ML estimates (not calculations).

When Ni3Fe3MgP4 (40-41) in P-6m2, No. 187 is calculated with ML-r2SCAN+rVV10, the E_vac − E_F is 4.5 eV.

We ran ML-r2SCAN on Mo3Hf14N11 (111) in P4_2/mnm, No. 136 and found that its E_vac − E_F is 3.3 eV.

When the (10-11) surface of Y3Zr3Be5In7Rh5 in P3 is calculated with ML-r2SCAN, the E_vac − E_F is 3.8 eV.

When the (112) surface of Sr4Re3Al in Pmmm is calculated with ML-r2SCAN, the E_vac − E_F is 2.7 eV.